Crystal, Theory, Remark, Mass density [g/cm3]
non-crystalline GeSiAs (atomic ratio Ge:Si:As = 12:37:51), ML-r²SCAN+rVV10, a learned potential made the glass, 4.18
non-crystalline GaTeSe (atomic ratio Ga:Te:Se = 56:30:14), ML-r²SCAN+rVV10, a learned potential made the glass, 5.30